Estimated by a model fitted to DFT

Compound, Functional, Remark, Work of separation [J/m²]
Fm-3m ZrN(100) on Pm-3m MgPd(100), ML-r2SCAN+rVV10, -, 3.12
film of NdZn (111) on VH2 (111), ML-r2SCAN+rVV10, -, 2.32
film of Ag (100) on Y2BiO2 (101), ML-r2SCAN+rVV10, -, 1.04
C2/m CuAl(001) on F-43m NdPdBi(110), ML-r2SCAN+rVV10, this method failed a lab check: work of separation, 2.05
film of NbGa3 (001) on triclinic HfZrO4 (001) [baddeleyite (001)], ML-r2SCAN+rVV10, this method failed a lab check: work of separation, 1.88
Pd (111) deposited on MnP-structured NiSi (011), ML-r2SCAN+rVV10, "this method has passed no lab check, and failed one on pairs that react", 4.1
Sn (100) deposited on FeB-structured HfSi (111), ML-r2SCAN+rVV10, "this method has passed no lab check, and failed one on pairs that react", 1.62
film of PrH2 (110) on PtSi (100), ML-r2SCAN+rVV10, -, 2.1
film of Na (110) on cubic CdSe (110), ML-r2SCAN+rVV10, this method failed a lab check: work of separation, 0.84
film of TaN (10-10) [P-6m2] on Lu2O3 (100), ML-r2SCAN+rVV10, this method failed a lab check: work of separation, 1.38
film of HfB2 (11-20) on Ca2ZnN2 (001), ML-r2SCAN+rVV10, this method failed a lab check: work of separation, 2.41
film of BiOF (001) on NdS2 (100), ML-r2SCAN+rVV10, -, 0.7
AgMg (110) deposited on calcite-structured MgCO3 (10−14), ML-r2SCAN+rVV10, this method failed a lab check: a work of adhesion's change between two substrates, 0.53
Na (110) deposited on B-ended aluminium diboride-structured AlB2 (0001), ML-r2SCAN+rVV10, "this method has passed no lab check, and failed one on pairs that react", 2.02
film of CrCl3 (0001) on Ba5Nb4O15 (0001), ML-r2SCAN+rVV10, -, 0.36
La(111) on TaN-ended TaN(10−11) (tungsten carbide structure), ML-r2SCAN+rVV10, "this method has passed no lab check, and failed one on pairs that react", 3.2
film of TiSi2 (010) [Fddd] on Ni3Ge (100), ML-r2SCAN+rVV10, -, 5.08
P63/mmc Hf(10-10) on P21/m TaSe3(10-1), ML-r2SCAN+rVV10, -, 2.3
film of NbFeSb (100) on CaCl2 (010), ML-r2SCAN+rVV10, -, 0.75
Ag (111) deposited on fluorite-structured CoSi2 (110), ML-r2SCAN+rVV10, "this method has passed no lab check, and failed one on pairs that react", 2.3
film of Mg (0001) on TlBiTe2 (0001), ML-r2SCAN+rVV10, this method failed a lab check: work of separation, 0.4
film of hexagonal Co (10-10) on PtCoO2 (0001), ML-r2SCAN+rVV10, -, 5.22
film of Fe2B (211) on TiTe2 (0001), ML-r2SCAN+rVV10, -, 1.02
film of PtTe2 (0001) on ZnSe (111)B, ML-r2SCAN+rVV10, this method failed a lab check: work of separation, 0.5
Be (0001) deposited on HfO2 (−111) (baddeleyite type), ML-r2SCAN+rVV10, this method failed a lab check: a work of adhesion's change between two substrates, 1.18
film of Ru (10-10) on Nb2Se9 (001), ML-r2SCAN+rVV10, this method failed a lab check: work of separation, 2.89
Pmmn Ag3Sn(001) on Cmcm Hf3AlN(001), ML-r2SCAN+rVV10, -, 2.32
film of V (110) on K2Se3 (010), ML-r2SCAN+rVV10, this method failed a lab check: work of separation, 3.16
film of OsAl2 (001) on CuInTe2 (001), ML-r2SCAN+rVV10, -, 1.5
K (110) deposited on niobium monoxide-structured NbO (110), ML-r2SCAN+rVV10, "this method has passed no lab check, and failed one on pairs that react", 0.91
film of CoPt (100) on CdTe (110), ML-r2SCAN+rVV10, this method failed a lab check: work of separation, 1.72
film of SmRh (111) on MnTiO3 (0001), ML-r2SCAN+rVV10, this method failed a lab check: work of separation, 2.72